compound & space group & theory & formation energy from the elements [eV per atom] \\
\hline
NaCaCuP4 (sodium calcium copper phosphide) & Pmmm & ML-r2SCAN & -0.54 \\